Fe2I8Pt [C2/m]; ML-r2SCAN+U+rVV10; effective hole mass for density of states calculations: 3.7 m0
H4MgSr [Pnma]; ML-r2SCAN meta-GGA; effective hole mass for density of states calculations: 1.7 m0
Br9In2Nb3 [P4_2/m]; ML-r2SCAN meta-GGA; effective hole mass for density of states calculations: 5 m0
K2TiTeO6 [Fm-3m]; ML-r2SCAN meta-GGA; effective hole mass for density of states calculations: 7 m0
B12ClFr3H12 [R-3m]; ML-r2SCAN meta-GGA; effective hole mass for density of states calculations: 8 m0
Sr2CaNpN4 [Fmm2]; ML-r2SCAN meta-GGA; effective hole mass for density of states calculations: 14 m0
Ge11HfN16 [Pm]; ML-r2SCAN meta-GGA; effective hole mass for density of states calculations: 4 m0
C2H9Br4O4PS [P-1]; ML-r2SCAN+rVV10; effective hole mass for density of states calculations: 7 m0